ML-r2SCAN meta-GGA gives ThNb2Al4Ga5Pd (Pbam) a ħω_p of 3.08 eV.
ML-r2SCAN+rVV10 predicts that Cu<sub>2</sub>As<sub>4</sub>S<sub>3</sub>Cl<sub>2</sub> (2L) (remark: this method failed a lab check) has an interlayer separation energy of 0.351 J m-2.
ML-DFT (PBEsol) gives Lu<sub>2</sub>InSi<sub>2</sub> (lutetium indium silicide) (Pbam, No. 55) a bulk modulus B<sub>0</sub> of 86 GPa.
ML-r2SCAN meta-GGA predicts that SrSnP<sub>2</sub> (strontium tin phosphide) (P4<sub>1</sub>2<sub>1</sub>2, No. 92) has an electronic part of the relative permittivity at the r²SCAN level of 8.6.
ML-HSE06 hybrid DFT predicts that Si vacancy in Ho2Si4O11 (C2/c) (remark: further charges may be stable; 4f levels left out) has a (1-/0) defect level above the top of the valence band of 2.54 eV.
ML-r2SCAN+rVV10 with HSE06 band edges gives Ni (111) on MgSe (100) (remark: this method failed a lab check) an electron Schottky barrier of 0.23 eV.
ML-r2SCAN+rVV10 gives Cu(111) on MgF2(100) (rutile structure) (remark: this method failed a lab check) a work of separation (WoS) of 0.34 J m-2.
ML-r2SCAN+rVV10 predicts that Si<sub>14</sub>H<sub>9</sub>ClCo<sub>2</sub> (P2<sub>1</sub>, No. 4) has an electron effective mass m* of 1.12 m_0.
ML-r2SCAN+rVV10 with HSE06 band edges gives Cu (100) on La<sub>2</sub>O<sub>2</sub>S (0001) (remark: this method failed a lab check) an electron Schottky barrier of 1.40 eV.
ML-r2SCAN meta-GGA gives Re in the W matrix (T = 600 K) a grain-boundary segregation free energy ΔG<sub>seg</sub> of -0.57 eV.
an ML model of an optimally tuned hybrid gives SrMgSi2O6 (C2/c) an estimated bandgap energy of 8.54 eV.
ML-r2SCAN meta-GGA predicts that DyO<sub>2</sub> (dysprosium oxide) (F-43m, No. 216) has an elastic shear modulus of 57 GPa.
ML-r2SCAN meta-GGA gives melt-quenched amorphous SiTiAlO<sub>x</sub>N<sub>y</sub> (Si:Ti:Al = 65:23:12, O:N = 88:12) (remark: a learned potential made the glass) a ΔE<sub>f</sub> of -2.71 eV atom⁻¹.
ML-r2SCAN meta-GGA gives the (0 1 0) facet of La<sub>2</sub>SbSe (Pmmn, No. 59) a surface formation energy of 0.57 J m-2.
ML-r2SCAN+rVV10 predicts that melt-quenched amorphous As<sub>5</sub>S<sub>14</sub>Se<sub>81</sub> (remark: a learned potential made the glass) has an energy of formation of 0.09 eV atom⁻¹.
an ML model of a dielectric-dependent hybrid + SOC predicts that LaAl0.5Y0.5O3/PbHfO3 on BaHf0.25Ti0.75O3(001) (remark: this method failed a lab check) has an E<sub>v</sub>(LaAl<sub>0.5</sub>Y<sub>0.5</sub>O<sub>3</sub>) - E<sub>v</sub>(PbHfO<sub>3</sub>) of -0.78 eV.